| Compound | Functional | Remark | Estimated Tauc gap energy ET [eV] |
|---|---|---|---|
| CaO-BaO-Al2O3 glass (23.3 mol% BaO and 5.8 mol% Al2O3, balance CaO) | ML-r2SCAN with HSE06's shift | a learned potential made the glass; this method failed a lab check | 4.23 |
| Si0.8Zr0.2O0.29N1.14 glass | ML-r2SCAN with HSE06's shift | a learned potential made the glass; this method failed a lab check | 3.53 |